Estimated by a model fitted to DFT

When Fm-3m ScB12(110) on Fm-3m Na2Te(110) is calculated with ML-r²SCAN+rVV10 (remark: this method failed a lab check: work of separation), the work of separation (WoS) is 1.2 J m⁻².